These calculated values have been blurred a little, so none is exact

{"compound": "m-hafnium dioxide", "system": "(Fᵢ + Ba(Hf)) complex", "method": "approximate HSE06", "remark": "Ba_Hf–F_i can rearrange into a lower defect", "transition level below conduction band (0/-1) [eV]": 4.89}
{"compound": "wurtzite GaN", "space_group": "P63mc", "system": "Ca on Ga's site next to interstitial F", "method": "approximate HSE06", "remark": "Ca_Ga–F_i(+1) can rearrange into a lower defect; Ca_Ga–F_i(0) can rearrange into a lower defect; Ca_Ga–F_i can rearrange into a lower defect", "transition level below conduction band (+1/0) [eV]": 3.12}
{"compound": "cubic scandium(III) oxide", "system": "(N(O) + Al(Sc)) complex", "method": "approximate HSE06", "remark": "Al_Sc–N_O(+5) can rearrange into a lower defect; the host may rearrange around Al_Sc–N_O(+5)", "transition level below conduction band (+5/+4) [eV]": 6.17}
{"compound": "InP (indium monophosphide)", "system": "(P(In) + C(P)) complex", "method": "approximate HSE06", "transition level below conduction band (+1/0) [eV]": 0.33}
{"compound": "ordered Hf₀.₅Zr₀.₅O₂", "space_group": "Pc", "system": "point defect W(Hf), compositionally ordered alloy", "method": "approximate HSE06", "transition level below conduction band (+1/0) [eV]": 1.83}